Wherever a method is named below, the value is a machine-learned estimate of what it would give, not a calculation or measurement. Some random noise has been added.

For Ru on Sc's site next to S on O's site in cubic Sc2O3 (Ia-3), the ML-predicted HSE E_bind (energy released on pairing) for neutral pair from neutral constituents is 1.3 eV.
Density functional theory with ML-predicted HSE puts the Eb (neutral pair from neutral constituents, isolated defects minus complex) for a defect pair of the Au interstitial and the Pt interstitial in beta-gallium(III) oxide (C2/m) at 2.5 eV.
In the case of the F–W complex (F_i–W_i) in h-BN, the pair binding energy for neutral pair from neutral constituents (positive means attraction) from ML-predicted HSE is 3.6 eV.
Result for a single cobalt adatom with copper on the Mo sublattice as its nearest neighbour in single-layer MoS2, ML-predicted HSE level, complex binding energy (sum of the two neutral formation energies minus that of the neutral pair): 3.1 eV.
According to ML-predicted HSE, the pair binding energy (isolated defects minus complex) for neutral pair from neutral constituents for the Va(Ga)–Cuᵢ complex in GaN equals about 6.6 eV.
For Bi on O's site next to Si on In's site in bixbyite In2O3 (Ia-3), we find the ML-predicted HSE association energy (neutral pair from neutral constituents, energy released on pairing) to be about 1.32 eV.
Within ML-predicted HSE, the E_bind for neutral pair from neutral constituents (energy cost of separating the pair) for a pair made of a Pd interstitial defect and a Sc interstitial defect (Pd_i–Sc_i) in cuprite Cu2O comes to about 1.9 eV.
Our ML-predicted HSE estimate of the E_b (positive means attraction) for neutral defects for the Pd(Al)–V(As) center in zinc-blende AlAs (F-43m) is 2.4 eV.
If ML-predicted HSE is used for Hf on Sn's site next to interstitial Nb in alpha-SnO (P4/nmm), the resulting binding energy Eb (energy cost of separating the pair) for neutral defects is 0.09 eV.
Evaluating the binding energy Eb (positive if bound) for neutral pair from neutral constituents for As on N's site next to interstitial Au in h-BN (P63/mmc) with ML-predicted HSE gives about 1.0 eV.
For a substitutional silver impurity at the gallium site paired with an interstitial copper atom in alpha-GaN, the ML-predicted HSE binding energy (positive if they attract) (between neutral defects) is 3.6 eV.
